{"formula": "RuAu3P3", "sg": "P21/c", "xc": "ML-r²SCAN", "resistivity ρ at 300 K [micro-ohm cm]": 46.2}
{"formula": "Sn4P3", "sg": "R-3m", "xc": "ML-r²SCAN", "resistivity ρ at 300 K [micro-ohm cm]": 20.3}
{"formula": "LaMg", "sg": "Cmcm, #63", "xc": "ML-r²SCAN", "resistivity ρ at 300 K [micro-ohm cm]": 80}
{"formula": "SrAu3Ac", "sg": "P4/nmm, #129", "xc": "ML-r²SCAN", "resistivity ρ at 300 K [micro-ohm cm]": 34.3}
{"formula": "HfNiAl4", "sg": "Cmcm, #63", "xc": "ML-r²SCAN", "resistivity ρ at 300 K [micro-ohm cm]": 23.8}
{"formula": "ScTaBi2", "sg": "Pnma, #62", "xc": "ML-r²SCAN", "resistivity ρ at 300 K [micro-ohm cm]": 92}
{"formula": "Ca4AgZn3", "sg": "Pmm2, #25", "xc": "ML-r²SCAN", "resistivity ρ at 300 K [micro-ohm cm]": 22.1}
{"formula": "Y2Fe5W5", "sg": "Fmmm, #69", "xc": "ML-r²SCAN", "resistivity ρ at 300 K [micro-ohm cm]": 79}
{"formula": "LaIr2TlSi", "sg": "I4mm, #107", "xc": "ML-r²SCAN", "resistivity ρ at 300 K [micro-ohm cm]": 22.4}
{"formula": "SiAu3", "sg": "Pm-3m, #221", "xc": "ML-r²SCAN", "resistivity ρ at 300 K [micro-ohm cm]": 23.7}
{"formula": "MgCuSn", "sg": "F-43m, #216", "xc": "ML-PBEsol with spin–orbit coupling", "resistivity ρ at 300 K [micro-ohm cm]": 5.8}
{"formula": "PdP8", "sg": "I4/mmm, #139", "xc": "ML-r²SCAN", "resistivity ρ at 300 K [micro-ohm cm]": 30.2}